Predictions of a model fitted to DFT.

Q: What does ML-r²SCAN+U give for Fe₈Ga₃O₃F₂₂ (space group Immm, #71)?
A: The me* is 11.2 m0.